Estimates, from a fitted model

Columns: ML-estimated melting point T_m [K]; ML-estimated atomic volume [Å³ per atom]; ML-estimated formation enthalpy [eV/atom]; ML-estimated linear thermal expansion coefficient [10⁻⁶/K]
Tl4CuI6 (space group P4/mnc) 618 36.5 -0.55 28.9
Pt8Ge3 1375 14.95 -0.39 11.2
Mo2H 1722 10.97 0.00 7.8
CaPt 1833 21.4 -0.9 15.1
Rb2GaB2F11 597 14.36 -3.1 27.8
Ta2O 2598 13.70 -1.4 7.0
NbTaV (space group Im-3m) 2296 16.85 -0.05 7.2
Cd3Te2Br2 915 31.4 -0.72 21.1
CePt3Ge 1594 18.47 -1.0 10.7
As2PbS5 763 23.7 -0.24 18.7
KScSe2 1592 25.8 -1.8 17.1
Nb5P3O16 1371 12.70 -2.7 8.0
Rh2PdGe 1590 14.00 -0.44 12.0
OCo2 1550 10.38 -0.69 12.2
BaIn2 1182 33.3 -0.50 18.3
Ni2O3 1438 9.26 -1.0 10.0